Na<sub>2</sub>Zr<sub>3</sub>OF<sub>12</sub> (R-3m, #166) | ML-r2SCAN | hole mass 17.0 m_e
Cs<sub>10</sub>VGe<sub>3</sub>Te<sub>3</sub> (I-42d, #122) | ML-r2SCAN+rVV10 | hole mass 8.4 m_e
Ni(111)/Al<sub>2</sub>SiO<sub>5</sub>(001) stack | ML-r2SCAN+rVV10 (remark: this method failed a lab check) | work of separation 1.08 J/m²
PdSe<sub>4</sub>S<sub>2</sub>Mg<sub>2</sub> (P-1, #2) | ML-r2SCAN+rVV10 | hole mass 1.05 m_e
KAsSe<sub>3</sub> (0001) surface (R3m, #160) | ML-RPBE | adsorption energy of H by RPBE 0.41 eV
amorphous Ta<sub>27.9</sub>Mg<sub>1.2</sub>O<sub>70.9</sub> | ML-r2SCAN (remark: a learned potential made the glass) | formation energy -2.79 eV/atom
Ga<sub>9</sub>Mg<sub>3</sub>O<sub>2</sub> (P-3m1, #164), neutral Ga vacancy, Ga-rich limit | ML-r2SCAN | formation energy 0.03 eV
NbCr<sub>2</sub>/InGaP<sub>2</sub>(001) Schottky contact | ML-r2SCAN | interface energy 0.12 J/m²
BaAl<sub>3</sub>TiN<sub>5</sub> (C2/c, #15) | ML-r2SCAN | formation energy -1.50 eV per atom
Rb<sub>2</sub>NaAlP<sub>2</sub> (Ibam, #72) | ML-r2SCAN+rVV10 | shear modulus 16.8 GPa
monolayer h-BN on Sn(101) | ML-r2SCAN+rVV10 with HSE06 band edges (remark: this method failed a lab check) | electron barrier 2.82 eV
amorphous B<sub>24.5</sub>Si<sub>10.2</sub>Y<sub>6.1</sub>O<sub>45</sub>N<sub>14.2</sub> | ML-r2SCAN with HSE06's shift (remark: a learned potential made the glass; this method failed a lab check) | estimated Tauc gap 5.25 eV
Mg<sub>5</sub>As<sub>2</sub>S<sub>4</sub> (I4<sub>1</sub>/amd, #141) | ML-DD-RSH-CAM with spin-orbit coupling | estimated band gap 1.59 eV
Nb3Au2TlC2 (P3m1), (11-20) surface | ML-r2SCAN+rVV10 | surface energy 1.94 J/m²
K<sub>4</sub>Ba<sub>2</sub>GaSn<sub>2</sub>AsO<sub>5</sub> (P-1, #2) | ML-HSE06 | estimated band gap 1.60 eV
Au3In on GaAs(110) | ML-r2SCAN | interface energy 0.55 J/m²
P63/mmc Hf(0001) on I4/mmm NbPd3(101), fit 2 | ML-r2SCAN+rVV10 (remark: this method failed a lab check) | work of separation 4.76 J/m²
AlTe homobilayer | ML-r2SCAN+rVV10 (remark: this method failed a lab check) | work of separation 0.215 J/m²
CsAgF<sub>2</sub> (101) surface (Pnma, #62) | ML-r2SCAN | ionization potential 4.47 eV
W4CoNi4Pt3 (Pmm2) | ML-r2SCAN | estimated band gap 0.00 eV
Hf<sub>2</sub>Ni/CdS(10-10) Schottky contact | ML-r2SCAN | interface energy -0.74 J/m²
BaPdAl (100) surface (Pbcm, #57) | ML-RPBE | adsorption energy of O by RPBE -1.74 eV
C<sub>6</sub>H<sub>16</sub>Cl<sub>2</sub>N<sub>2</sub> (P2<sub>1</sub>/c, #14) | ML-r2SCAN+rVV10 | hole mass 6.7 m_e
iron rhodium (FeRh) (R-3m, #166), (01-11) face | ML-r2SCAN | work function 4.60 eV